Estimates from a network trained on simulations for materials that may not exist (not first-principles results)

ML-r²SCAN run on a-Al2O3–AlIn interface (remark: a learned potential made the glass; this method failed a lab check) finished: gate electrode EWF = 3.8 eV
ML-r²SCAN run on Cd2HoSbO6 (P21) finished: electronic part of the relative permittivity (ε_el) = 4.3
ML-r2SCAN+rVV10 run on Ag2ZnBr4 (I-42m) finished: predicted band gap = 2.2 eV
ML-r²SCAN run on Ag (Fm-3m), dilute Ti solute finished: enthalpy of solution from the pure element = 0.6 eV
ML-r2SCAN with HSE06 band edges run on Mg4V2O9 (P-3c1), O vacancy, in the growth that favours it most (remark: further charges may be stable) finished: defect formation energy E^f for a mid-gap Fermi level = -0.4 eV
ML-r²SCAN run on SrLa4Pb2GaBi(20-1) surface (C2/m) finished: E_surf = 0.7 J/m²
ML-r²SCAN run on FePd7 (Fm-3m) finished: plasma frequency ω_p = 5.7 eV
ML-r²SCAN run on TaSi15B8P8 (C2), (B_Ta + Ta_B) defect complex, charge: 0 finished: energy cost of swapping two nearby atoms = 2.5 eV
ML-r²SCAN run on Sc3V2GaB12 (P6/mmm) finished: plasma frequency ω_p = 3.4 eV
ML-r2SCAN with HSE06 band edges run on Cd2GeSiN4 (I-4), Li on Cd's site, in the growth that favours it most (remark: further charges may be stable) finished: defect formation energy E^f for a mid-gap Fermi level = 1.4 eV
ML-r2SCAN+rVV10 with HSE06 band edges run on film of rhombohedral NaHoS2(10-14) on chalcopyrite MgGeAs2(001) (remark: 4f levels left out) finished: valence band lineup (NaHoS2 measured from MgGeAs2) = -1.8 eV
ML-r2SCAN+rVV10 run on Nb(110) on a V-terminated V3Si(111) substrate (remark: this method failed a lab check) finished: work of separation (WoS) = 4.3 J/m²
ML-r²SCAN run on calcium in ruthenium at 550 K finished: GB segregation free energy = -1.2 eV
ML-r²SCAN run on amorphous Sr0.45Si0.29Sc0.19Y0.07O1.42 (remark: a learned potential made the glass) finished: predicted band gap including tail states = 4.1 eV
ML-r²SCAN run on a-HfO2–La3Pt interface (remark: a learned potential made the glass) finished: work per unit area to separate the interface without relaxation = 3.1 J/m²
ML-HSE06 run on Mn(CH2SO3)2·4H2O (P21/c) finished: predicted band gap = 6.0 eV
ML-r2SCAN+U run on K4Sr4BiV3O16 (P1) finished: valence-band hole effective mass = 14 m₀
ML-PBEsol run on Sb4Bi3Se (Cmmm) finished: bulk modulus K = 57 GPa
ML-HSE06 run on C14H12BBrF4O2 (P-1) finished: predicted band gap = 3.8 eV
ML-r2SCAN+rVV10 run on ordered RbBr0.2Cl0.8 (C2/m) finished: valence-band hole effective mass = 4 m₀
ML-r²SCAN run on cadmium in cobalt at 550 K finished: GB segregation free energy = -0.7 eV
ML-r²SCAN run on CsTa(PO4)2(20-1) surface (C2/m), from the bulk band edges finished: valence band maximum below the vacuum level = 8.1 eV
ML-r2SCAN+U+rVV10 and HSE06 run on In2V3Cl8 (P-1) finished: electronic part of the relative permittivity (ε_el) = 4.1
ML-r2SCAN+rVV10 run on Sc4In2Te3S6 (C2/c) (remark: without LO-TO splitting) finished: maximum zone-center phonon frequency (no LO-TO splitting) = 359 1/cm
ML-r²SCAN run on crystalline Hf3Re on amorphous Al2O3 (remark: a learned potential made the glass; this method failed a lab check) finished: gate electrode EWF = 3.6 eV
ML-r2SCAN+rVV10 run on Nd2Er3Te6(20-1) surface (C2/m) finished: E_surf = 0.6 J/m²
ML-r²SCAN run on KNb4Mo3O12F3 (P-6m2) finished: bulk modulus K = 88 GPa
ML-r2SCAN+rVV10 run on In8As7PS32 (P-4) finished: predicted band gap = 2.1 eV
ML-r2SCAN with HSE06 band edges run on Sr5Si2N6 (P212121), interstitial nitrogen (remark: further charges may be stable) finished: (0/+) charge transition level above the VBM = 1.0 eV
ML-GW (G0W0 from r2SCAN) run on ordered Zn0.5Hg0.5Te (Aem2) finished: predicted band gap = 1.1 eV
ML-r²SCAN run on Mg6Sc4Ta6Zn9W3 (P4/m) finished: bulk modulus K = 107 GPa
ML-r²SCAN run on Li2CeLa2Se6 (C2/m) finished: predicted band gap = 1.2 eV